Surrogate-model predictions

monoclinic HfO2 (P21/c), substitutional Be on the Hf site directly beside one La atom in place of a host Hf atom / ML-predicted HSE06 / binding energy for Be_Hf(+1) + La_Hf(0) → Be_Hf–La_Hf(+1) 1.73 eV
α-Al2O3 (R-3c), C_O-P_Al complex / surrogate HSE06 / binding energy (positive if they attract) (Fermi level at mid-gap) 3.25 eV